Rough figures, taken from calculations and perturbed at random

Formula, Space group, Case, Theory, Remark, Result
zinc-blende SiGe, F-43m, "Sn_Ge-V_Ge pair, an ordered alloy", approximate HSE06, Sn_Ge–v_Ge(-2) can rearrange into a lower defect; Sn_Ge(0) can rearrange into a lower defect; v_Ge(-3) can rearrange into a lower defect, Fermi-level-dependent binding energy at the conduction band's bottom 0.57 eV
ferroelectric orthorhombic HfO2, -, Sc on Hf's site next to Ta on Hf's site, approximate HSE06, some electrons of Sc_Hf–Ta_Hf(-5) may be the host's own; Sc_Hf–Ta_Hf(-5) may not be converged; some electrons of Ta_Hf(-4) may be the host's own, pair binding energy (Sc_Hf(-1) + Ta_Hf(-4) → Sc_Hf–Ta_Hf(-5)) -0.32 eV
alpha-Al2O3, R-3c, La substituting for Al and Ge on the Al sublattice on neighbouring sites, approximate HSE06, -, energy of the +2/+1 transition above the valence band top 0.63 eV
SrTiO3, I4/mcm, "Li migration by the interstitial mechanism, tetragonal, charge +1", approximate r2SCAN, -, hopping barrier for long-range diffusion (in all three dimensions) 0.37 eV
"Hf0.5Zr0.5O2 in hafnia's polar orthorhombic form, with Hf and Zr in alternate (001) planes", -, W atom occupying a Hf site beside Al on the Hf site, approximate HSE06, -, E(+1/0) − E_VBM 3.55 eV
hexagonal La2O3, -, "interstitial Ti carrying total charge +2, unpaired electrons: 2", approximate r2SCAN, "The lowest form's or the saddle's largest moves, in the smaller cell and then in HSE06, add up to over 0.8 Å, so HSE06's value is less sure", rate-limiting migration barrier (within the (0 0 1) plane) 1.72 eV
4H-SiC, -, nearest-neighbour configuration of Sc substituting for Si and an interstitial F atom, approximate HSE06, -, distance of the 0/-2 level below the conduction band 1.74 eV
c-Si, -, In on Si's site next to Sn on Si's site, approximate HSE06, -, reaction energy gain for In_Si(-1) + Sn_Si(0) → In_Si–Sn_Si(-1) 0.31 eV
InGaZnO4, P2/m, "H_i defect in the first coordination shell of the W_In substitutional defect, an ordered alloy", approximate HSE06, W_In–H_i(+4) may not be converged, thermodynamic charge transition level (+4/+3) from the valence band 1.7 eV
beta-Si3N4, P63/m, single Ti atom replacing Si adjacent to a single Si vacancy, approximate HSE06, the host may rearrange around Ti_Si–v_Si(-1); the host may rearrange around Ti_Si–v_Si(-2); Ti_Si–v_Si can rearrange into a lower defect, transition level above valence band (-1/-2) 1.83 eV
wurtzite GaN, P63mc, 1NN complex of a vacant N site with substitutional C on the Ga site, approximate HSE06, C_Ga–v_N can rearrange into a lower defect, ε(+2/+1) referenced to the valence band edge 2.26 eV
cubic diamond (C), -, single Mg atom replacing C as a nearest neighbour of the O_C substitutional defect, approximate HSE06, -, location of ε(-1/-2) above the valence band edge 3.74 eV
β-Ga2O3, -, lithium on the gallium site, approximate HSE06, -, ε(+1/0) above the valence band maximum 1.14 eV
cubic BN, -, complex of interstitial H and S on the N sublattice at nearest-neighbour separation, approximate HSE06, -, binding energy with pair and constituents neutral 3.79 eV
cubic BAs, F-43m, V_B defect adjacent to Si on the As sublattice, approximate HSE06, -, binding energy in the neutral charge state 1.25 eV
rutile GeO2, -, V_O-V_O pair, approximate HSE06, -, charge-conserving binding energy for v_O(0) + v_O(+1) → v_O–v_O(+1) 1.89 eV
α-quartz SiO2, -, substitutional C on the O sublattice paired with a F atom occupying an O site, approximate HSE06, the host may rearrange around C_O–F_O(+3); C_O–F_O(+3) may not be converged; C_O–F_O(+1) has rearranged away from the named sites, ε(+3/+1) referenced to the valence band edge 1.22 eV
Si2N2O, Cmc21, "0 state of He atom at an interstitial site, orthorhombic", approximate r2SCAN, -, hopping barrier for long-range diffusion (along [0 0 1]) 0.41 eV
In2O3, Ia-3, "interstitial C atoms [+4], bixbyite", approximate r2SCAN, -, migration energy (in all three dimensions) 2.27 eV
W, Im-3m, "Al migration by the vacancy mechanism, bcc, on W's site, paired with a vacancy of W", approximate r2SCAN, -, migration barrier (in all three dimensions) 2 eV
wurtzite AlN, -, Be occupying one Al site next to substitutional Ti on the Al site, approximate HSE06, -, "binding energy, neutral complex from neutral partners 3.53 eV"
ZB InP, -, first-neighbour pair formed by Sn at a site normally held by In and Zn substituting for In, approximate HSE06, -, charge-neutral pair binding energy 1.86 eV